| compound | method | remark | Young's modulus [GPa] |
|---|---|---|---|
| a-Al0.37Sn0.3Zr0.28Ge0.05O1.815 | ML-r2SCAN+rVV10 | a learned potential made the glass | 138 |
| a-La0.15Ge0.44Se0.41 | ML-r2SCAN+rVV10 | a learned potential made the glass | 42 |
| amorphous Ge74W16Zn10 oxide | ML-r2SCAN+rVV10 | a learned potential made the glass | 44 |
| a-Al0.84Y0.16O1.5 | ML-r2SCAN+rVV10 | a learned potential made the glass | 143 |
| a-Mo0.47Co0.1Si0.43 | ML-DFT (r2SCAN) | a learned potential made the glass; the modulus is about 15% above a fully relaxed glass's | 201 |
| Zn0.87Hf0.07Ir0.06 metallic glass | ML-DFT (r2SCAN) | a learned potential made the glass; the modulus is about 15% above a fully relaxed glass's | 81 |
| amorphous Si31Zr31Hf23Sr15 oxide | ML-r2SCAN+rVV10 | a learned potential made the glass | 95 |
| a-MgSiOxNy (Mg:Si = 94:6, O:N = 57:43) | ML-r2SCAN+rVV10 | a learned potential made the glass | 121 |